{"formula": "interface of In0.3125Al0.3125Ga0.375As0.625Sb0.375 with Hg0.6875Mg0.3125S on GaSb(001)", "xc": "ML-HSE06 + spin-orbit coupling", "remark": "this method failed a lab check", "electron barrier from the first layer into the second [eV]": -0.62}
{"formula": "Mg0.3125Zn0.6875O/In0.3125Al0.4375Ga0.25N on Al0.375Ga0.625N(10−10)", "xc": "ML-HSE06 + spin-orbit coupling", "remark": "this method failed a lab check", "electron barrier from the first layer into the second [eV]": -0.43}
{"formula": "interface of In0.25Ga0.75Sb with In0.8125Al0.1875As on InP(001)", "xc": "ML-HSE06 + spin-orbit coupling", "remark": "this method failed a lab check", "electron barrier from the first layer into the second [eV]": -0.62}
{"formula": "interface of Al0.4375Ga0.5625As with In0.125Ga0.875As0.8125P0.1875 on InP(001)", "xc": "ML-HSE06 + spin-orbit coupling", "remark": "this method failed a lab check", "electron barrier from the first layer into the second [eV]": -0.42}
{"formula": "interface of Al0.4375Ga0.5625As with Cd0.5625Mg0.4375S0.6875Te0.3125 on InP(001)", "xc": "ML-HSE06 + spin-orbit coupling", "remark": "this method failed a lab check", "electron barrier from the first layer into the second [eV]": -0.27}
{"formula": "interface of In0.5625Al0.4375As with In0.5Ga0.5Sb on InAs(110)", "xc": "ML-HSE06 + spin-orbit coupling", "remark": "this method failed a lab check", "electron barrier from the first layer into the second [eV]": 0.49}
{"formula": "interface of Al0.5625Ga0.4375As0.1875P0.8125 with MgS0.75Te0.25 on GaAs0.9375Sb0.0625(110)", "xc": "ML-HSE06 + spin-orbit coupling", "remark": "this method failed a lab check", "electron barrier from the first layer into the second [eV]": 0.28}
{"formula": "interface of Ge with AlP0.4375Sb0.5625 on Si0.75Ge0.25(001)", "xc": "ML-HSE06 + spin-orbit coupling", "remark": "this method failed a lab check", "electron barrier from the first layer into the second [eV]": -0.36}
{"formula": "AlP/Al0.625Ga0.375P on Al0.8125Ga0.1875P(110)", "xc": "ML-HSE06 + spin-orbit coupling", "remark": "this method failed a lab check", "electron barrier from the first layer into the second [eV]": 0.23}
{"formula": "interface of In0.6875Al0.1875Ga0.125As with Hg0.4375Zn0.5625S0.4375Se0.4375Te0.125 on InP(001)", "xc": "ML-HSE06 + spin-orbit coupling", "remark": "this method failed a lab check", "electron barrier from the first layer into the second [eV]": -0.22}
{"formula": "interface of In0.6875Al0.3125As with InAs0.5625P0.4375 on InAs(110)", "xc": "ML-HSE06 + spin-orbit coupling", "remark": "this method failed a lab check", "electron barrier from the first layer into the second [eV]": -0.15}
{"formula": "In0.625Ga0.375As/InAs0.625P0.375 on In0.875Al0.125As(001)", "xc": "ML-HSE06 + spin-orbit coupling", "remark": "this method failed a lab check", "electron barrier from the first layer into the second [eV]": 0.14}
{"formula": "interface of In0.9375Ga0.0625As with AlP on In0.0625Ga0.9375As(001)", "xc": "ML-HSE06 + spin-orbit coupling", "remark": "this method failed a lab check", "electron barrier from the first layer into the second [eV]": 0.35}
{"formula": "interface of GaAs with Al0.625Ga0.375As0.375Sb0.625 on GaAs(001)", "xc": "ML-HSE06 + spin-orbit coupling", "remark": "this method failed a lab check", "electron barrier from the first layer into the second [eV]": 0.15}
{"formula": "interface of CdTe with Hg0.25Zn0.0625Cd0.6875Te on CdTe(001)", "xc": "ML-HSE06 + spin-orbit coupling", "remark": "this method failed a lab check", "electron barrier from the first layer into the second [eV]": -0.31}
{"formula": "GaSb/MgS0.4375Te0.5625 on ZnTe(001)", "xc": "ML-HSE06 + spin-orbit coupling", "remark": "this method failed a lab check", "electron barrier from the first layer into the second [eV]": 0.55}
{"formula": "interface of GaN with In0.0625Al0.3125Ga0.625N on ZnO(10−10)", "xc": "ML-HSE06 + spin-orbit coupling", "remark": "this method failed a lab check", "electron barrier from the first layer into the second [eV]": 0.15}
{"formula": "interface of In0.125Al0.25Ga0.625As0.5625Sb0.4375 with In0.4375Al0.125Ga0.4375As on InP(001)", "xc": "ML-HSE06 + spin-orbit coupling", "remark": "this method failed a lab check", "electron barrier from the first layer into the second [eV]": -0.45}
{"formula": "interface of In0.25Al0.125Ga0.625N with In0.3125Al0.6875N on GaN(0001)", "xc": "ML-HSE06 + spin-orbit coupling", "remark": "this method failed a lab check", "electron barrier from the first layer into the second [eV]": 0.33}
{"formula": "interface of Si0.96875Ge0.03125 with Si0.875Ge0.03125Sn0.09375 on Si0.5Ge0.5(001)", "xc": "ML-HSE06 + spin-orbit coupling", "remark": "this method failed a lab check", "electron barrier from the first layer into the second [eV]": 0.22}
{"formula": "interface of GaSb with Al0.5625Ga0.4375As on In0.1875Ga0.8125P(001)", "xc": "ML-HSE06 + spin-orbit coupling", "remark": "this method failed a lab check", "electron barrier from the first layer into the second [eV]": 0.18}
{"formula": "In0.3125Ga0.6875As/In0.6875Al0.0625Ga0.25As0.75Sb0.25 on InP(001)", "xc": "ML-HSE06 + spin-orbit coupling", "remark": "this method failed a lab check", "electron barrier from the first layer into the second [eV]": 0.02}
{"formula": "interface of Zn0.1875Cd0.8125Se with ZnS0.375Te0.625 on GaAs(001)", "xc": "ML-HSE06 + spin-orbit coupling", "remark": "this method failed a lab check", "electron barrier from the first layer into the second [eV]": 1.02}
{"formula": "interface of AlAs with In0.375Al0.1875Ga0.4375As0.6875P0.3125 on GaAs(110)", "xc": "ML-HSE06 + spin-orbit coupling", "remark": "this method failed a lab check", "electron barrier from the first layer into the second [eV]": -0.02}